ML estimates for possibly hypothetical materials:

At the ML-r2SCAN+rVV10 level, RbTlRuBr6 (space group P-1) shows a heat of formation with spin-orbit effects included of -0.82 eV atom⁻¹.

At the ML-r2SCAN level, Ga2ZrRh (space group P4/mmm) shows a heat of formation with spin-orbit effects included of -0.70 eV atom⁻¹.

At the ML-r2SCAN level, ZrNPdGa (space group Pmma) shows a heat of formation with spin-orbit effects included of -1.02 eV atom⁻¹.

At the ML-r2SCAN level, CMn3Ir12 (space group P4/mmm) shows a heat of formation with spin-orbit effects included of -0.16 eV atom⁻¹.